According to ML-r2SCAN+rVV10, C14H10CuN6O4 (Cc) has a hole effective mass of 17.8 m₀.
According to ML-HSE06, Ca6CrRhTi2 (I222) has a predicted band-gap energy of 0.00 eV.
At the ML-r2SCAN+rVV10 level, Bi3Te6Y (R-3m) shows a formation energy per atom of -0.59 eV atom⁻¹.
According to ML-r²SCAN, BCaPt3 (P4mm) has a formation energy per atom of -0.78 eV atom⁻¹.